Predictions of a model fitted to DFT for possibly hypothetical materials (not simulated directly):

With ML-r2SCAN meta-GGA, we obtain for Mg3La2Ag3VF18 in Pm, #6 an incompressibility of 72 GPa.

Calculations on HfSn2Al4 in R3m with ML-r2SCAN meta-GGA yield an incompressibility of 81 GPa.

With ML-r2SCAN meta-GGA, we obtain for Ti21V18H8Pt7N10 in P3m1, #156 an incompressibility of 216 GPa.

Calculations on HfNbTe4 in P-3m1, #164 with ML-r2SCAN+rVV10 yield an incompressibility of 32.4 GPa.

Calculations on SrBaEr6Ir14Si14 in Pmm2 with ML-r2SCAN meta-GGA yield an incompressibility of 152 GPa.

With ML-r2SCAN meta-GGA, we obtain for BaSc3O5 in Cmcm, #63 an incompressibility of 146 GPa.

With ML-r2SCAN+rVV10, we obtain for Na3Mn4V2CuSe12 in Cmcm an incompressibility of 38.9 GPa.

Calculations on Sc8Al in P3m1, #156 with ML-r2SCAN meta-GGA yield an incompressibility of 60 GPa.

Calculations on BiHfIrO6 in Pmm2, #25 with ML-r2SCAN meta-GGA yield an incompressibility of 153 GPa.

With ML-r2SCAN meta-GGA, we obtain for Lu6Se2S in P21/c an incompressibility of 68 GPa.

With ML-r2SCAN meta-GGA, we obtain for Tm2Ti2O7 in P3m1 an incompressibility of 191 GPa.

Calculations on KSiLaO4 in I-4 with ML-r2SCAN meta-GGA yield an incompressibility of 81 GPa.

With ML-r2SCAN meta-GGA, we obtain for TiNi6Zn5 in Cmmm, #65 an incompressibility of 172 GPa.

Calculations on PrYAg4Sb24Ru4 in C2/c with ML-r2SCAN meta-GGA yield an incompressibility of 80 GPa.

With ML-r2SCAN meta-GGA, we obtain for Zr4NiP in P4/nbm an incompressibility of 132 GPa.

With ML-r2SCAN+U, we obtain for La4Dy2Si5OsO21 in P21/c, #14 an incompressibility of 117 GPa.

With ML-r2SCAN meta-GGA, we obtain for ZrMn4Ni15 in P4/mmm, #123 an incompressibility of 188 GPa.

With ML-r2SCAN meta-GGA, we obtain for Ba3MoN4 in Pbca, #61 an incompressibility of 56 GPa.

With ML-r2SCAN+rVV10, we obtain for In32GeBi30Te in P-43m, #215 an incompressibility of 38.0 GPa.

With ML-r2SCAN meta-GGA, we obtain for Sc3CoAl3Ge2 in P-62m, #189 an incompressibility of 109 GPa.

With ML-r2SCAN meta-GGA, we obtain for KTl8ScTe6 in I4/m, #87 an incompressibility of 21.2 GPa.

Calculations on Mg4Rh2GaAl in P-6m2 with ML-r2SCAN meta-GGA yield an incompressibility of 88 GPa.

Calculations on MgB4As4 in P-3m1 with ML-r2SCAN meta-GGA yield an incompressibility of 102 GPa.

Calculations on K7Ba5Cu7O12 in P-1, #2 with ML-r2SCAN+U yield an incompressibility of 45.7 GPa.

With ML-r2SCAN meta-GGA, we obtain for KSc2Ta7C9 in P4/mmm, #123 an incompressibility of 160 GPa.

Calculations on NaLi2Tl9Cl24 in P2/c with ML-r2SCAN+rVV10 yield an incompressibility of 19.4 GPa.

Calculations on Sc3HfN4 in Cmmm with ML-DFT (PBEsol) yield an incompressibility of 234 GPa.

Calculations on RhSbS4 in C2/m with ML-r2SCAN+rVV10 yield an incompressibility of 45.8 GPa.

Calculations on TeTi2Ni9 in R-3m, #166 with ML-r2SCAN meta-GGA yield an incompressibility of 190 GPa.

With ML-r2SCAN+rVV10, we obtain for Sn2GeF8 in C2/m, #12 an incompressibility of 27.0 GPa.

Calculations on Ba2PrSc3Cd2S10 in Cc, #9 with ML-r2SCAN meta-GGA yield an incompressibility of 58 GPa.

With ML-r2SCAN meta-GGA, we obtain for CaI2 (calcium iodide) in Pbcn, #60 an incompressibility of 17.7 GPa.